According to ML-r2SCAN, barium lanthanum indate (Pca2$_{1}$, #29) has a static dielectric constant of 21.
According to ML-HSEsol, HgBeSe$_{2}$ (I$\bar{4}$2d, #122) has a static dielectric constant of 14.
At the ML-r2SCAN level, Ca$_{3}$B$_{2}$N$_{4}$ (P2$_{1}$2$_{1}$2$_{1}$, #19) shows a static dielectric constant of 12.
At the ML-r2SCAN+U and HSE06 level, MnGd$_{2}$O$_{4}$ (Pmmn, #59) shows a static dielectric constant of 17.